formula, space group, system, method, remark, result
1L SnSe2 on a Tl(0001) electrode, -, -, ML-r2SCAN+rVV10, -, unrelaxed work of separation 0.7 J/m²
LiBiGeTe3, Imm2, -, ML-r2SCAN+rVV10, -, predicted band gap 0.7 eV
LaF3(21-30) surface, "P6/mmm, hexagonal", from the bulk band edges, ML-HSE, -, ionization energy 9.7 eV
Mg5Se6(001) surface, "C2/m, monoclinic", -, ML-r2SCAN+rVV10, -, surface energy 0.5 J/m²
melt-quenched amorphous Zr0.77Mg0.18Ge0.05O1.82, -, -, ML-r2SCAN with HSE06's shift, a learned potential made the glass; this method failed a lab check, predicted Tauc gap 5.2 eV
ordered MgTe0.5Se0.5, "P3m1, trigonal", "Ce_Mg center, in the growth that favours it most", ML-r2SCAN+rVV10 with HSE06 band edges, further charges may be stable, formation energy with Fermi level in mid gap 0.9 eV
Ir2Ni2CaSi, "Cmmm, orthorhombic", -, ML-r²SCAN, -, phonon-limited resistivity at 300 K 24 μΩ cm
GaSb/AlAs0.25Sb0.75 on GaSb(110), -, -, ML-HSE06+SOC, this method failed a lab check, electron barrier from the first layer into the second 0.4 eV
In0.5625Al0.0625Ga0.375As–Hg0.5Cd0.5S0.625Se0.375 heterointerface (substrate: InP(001)), -, -, ML-HSE06+SOC, this method failed a lab check, electron barrier from the first layer into the second -0.5 eV
"InSb(110) deposited on MgSiAs2(110), lattice match 2", -, -, ML-r2SCAN+rVV10 with HSE06 band edges, -, valence offset (film less substrate) 0.7 eV
SrSe, Fm-3m, "Se migration by the interstitial mechanism, path: the easiest", ML-r2SCAN+rVV10 on a learned potential's paths, -, migration barrier 0.2 eV
Al0.875Ga0.125As0.9375Sb0.0625–InxGa1−xAs (x = 0.5) heterointerface (substrate: AlP(001)), -, -, ML-HSE06+SOC, this method failed a lab check, electron barrier from the first layer into the second -0.1 eV
PdAg2In2Zr3Ba2, "Fmmm, orthorhombic", -, ML-r²SCAN, -, predicted band gap 0.0 eV
In0.75Ga0.25As/In0.5Al0.25Ga0.25As on GaSb(110), -, -, ML-HSE06+SOC, this method failed a lab check, electron barrier from the first layer into the second 0.2 eV
Bi2Te2S, "P21/m, monoclinic", -, ML-r2SCAN+rVV10, -, bulk modulus 28 GPa
Zr3Ta2Ni5Te5, P1, -, ML-r²SCAN, -, formation energy -0.6 eV per atom
amorphous Ge18Sn37Te45, -, -, ML-r2SCAN with HSE06's shift, a learned potential made the glass; this method failed a lab check, predicted Tauc gap 0.3 eV
Rh4Lu2O9, "P-3c1, trigonal", -, ML-r²SCAN, -, shear modulus 71 GPa
Sc5Ga, Cmmm, "Sc and Ga on each other's sites, charge: 0", ML-r²SCAN, -, energy to exchange two nearby atoms 1.3 eV
HfIn on amorphous ZrO2 with 7 O/nm² between them, -, -, ML-r²SCAN, a learned potential made the glass, unrelaxed work of separation 3.6 J/m²
NbVO5, Cm, -, ML-r²SCAN, -, static dielectric constant 29
stack with a mixed oxide of titanium (75%) and polonium (25%) between amorphous SiO2 and amorphous HfO2, -, -, ML-r²SCAN, a learned potential made the glass; this method failed a lab check; the HfO2 is largely crystalline, threshold shift -0.57 V
Al2InSn2Ge, P3m1, -, ML-r²SCAN, -, bulk modulus 53 GPa
P, "Cmce, orthorhombic", dilute Se impurity, ML-r2SCAN+rVV10, -, heat of solution from its element 0.5 eV